Predictions of a model fitted to DFT for materials that may not exist

[ML-r2SCANh] orthorhombic HfZrO4 (HZO) [P2_12_12, orthorhombic]: ε(0) = 27.2
[ML-r²SCAN] monoclinic B4CuLi2O10Pb2 [C2/c, monoclinic]: ε(0) = 12.0
[ML-r²SCAN] NaB3N [P-3m1]: ε(0) = 7.3
[ML-r2SCAN+U, with HSE06's ε∞] HfSc2O6 [C2/m]: ε(0) = 15.5
[ML-r²SCAN] orthorhombic Li2SnO3 (lithium stannate) [Fddd, orthorhombic]: ε(0) = 17.9
[ML-r2SCAN and HSE06] orthorhombic HfO8ScSiV [Cmce, orthorhombic]: ε(0) = 16.8
[ML-HSE06+D3] Lu3Fe5O12 [P1]: ε(0) = 18.8
[ML-r²SCAN] tetragonal LiSrVO4 (lithium strontium vanadate) [I-4, tetragonal]: ε(0) = 8.9
[ML-r²SCAN] tetragonal BeCP2 [I-42d, tetragonal]: ε(0) = 9.9
[ML-r²SCAN] orthorhombic GaMgNO [Pca2_1, orthorhombic]: ε(0) = 7.8
[ML-r²SCAN] tetragonal Au2CaO4 [I4_1/a, tetragonal]: ε(0) = 10.0
[ML-r²SCAN] Mg3Be2Tl2F12 [Immm]: ε(0) = 11.9
[ML-r2SCAN+rVV10, with HSE06's ε∞] trigonal CdCl2H2O2Sr [P3m1, trigonal]: ε(0) = 7.3
[ML-r2SCAN+U and HSE06] orthorhombic MnO4SiV [Imma, orthorhombic]: ε(0) = 9.7
[ML-r2SCAN+rVV10 and HSE06] triclinic C22H40N4 [P-1, triclinic]: ε(0) = 3.62
[ML-r2SCAN+U, with HSE06's ε∞] monoclinic O5PRu [Cc, monoclinic]: ε(0) = 12.7
[ML-r2SCAN and HSE06] orthorhombic CaCu2O4Zn [Amm2, orthorhombic]: ε(0) = 11.1
[ML-r²SCAN] monoclinic Mg2P3Tm2 [C2/m, monoclinic]: ε(0) = 18.4
[ML-r2SCANh] monoclinic Ir5S30Ta9 [C2, monoclinic]: ε(0) = 12.3
[ML-r2SCAN and r2SCAN+rVV10] Bi4O3S3 [P-62m]: ε(0) = 105
[ML-r2SCAN+U, with HSE06's ε∞] Y5ZrV2Co3O17 [P-1]: ε(0) = 23.6
[ML-r2SCAN+U+rVV10 and HSE06] monoclinic O4SeTi [P2_1/c, monoclinic]: ε(0) = 29.9
[ML-PBEsol+U] monoclinic BeIr2O4 [C2/m, monoclinic]: ε(0) = 11.5
[ML-r2SCAN+U, with HSE06's ε∞] KBaGdW3O12 [C2]: ε(0) = 12.3